According to ML-r2SCAN+rVV10, Y2BiSb2 (Immm) has an interband part of Im ε(ω) at a photon energy of 0.5 eV of 21.8.
According to ML-DFT (r2SCAN), Ca2Pt6GaAs (R-3m) has an interband part of Im ε(ω) at a photon energy of 0.5 eV of 53.
According to ML-DFT (r2SCAN), LaCu2Zn9 (P6/mmm) has an interband part of Im ε(ω) at a photon energy of 0.5 eV of 71.
At the ML-DFT (r2SCAN) level, Sc2Ag4Ga3 (P-3m1) shows an interband part of Im ε(ω) at a photon energy of 0.5 eV of 62.